Estimates, from a fitted model

# ML-estimated ΔH_f [eV/atom]; ML-estimated Debye temperature [kelvin]; ML-estimated indentation hardness [gigapascals]; ML-estimated bulk modulus [GPa]; ML-estimated highest zone-center phonon frequency [cm⁻¹]
Au2O3Se (P21/c) -0.37, 170, 2.34, 46.8, 720
ReLi2Br6 (Fm-3m) -1.05, 150, 1.01, 18.8, 310
Pd2.97Au0.03Pb -0.31, 250, 2.14, 147, 190
RbNa0.7Li0.3O -1.40, 250, 1.79, 34.3, 450
Ta2S5 -1.01, 240, 3.78, 41.2, 480
SrPN2 (R-3m) -1.15, 450, 11.3, 106, 1100
Rb3ZrHgI3Cl6 -1.69, 130, 0.74, 14.1, 320
CrZn3CsSe3S2 -0.98, 220, 2.87, 38.7, 380
K2NbCl6 -1.91, 180, 1.11, 14.8, 330
Pt0.11Ru0.89 -0.01, 500, 3.93, 312, 260
Au4FeSm -0.38, 190, 3.28, 126, 200
Ir4Zn5 -0.24, 300, 4.51, 183, 250
AgIO2F2 -0.85, 160, 1.39, 27.4, 710
B2Ir5 -0.18, 300, 10.6, 337, 590
RhNdS3 -1.44, 340, 4.66, 107, 360
CuV5Mg2H3O17 -2.19, 440, 5.4, 64, 1800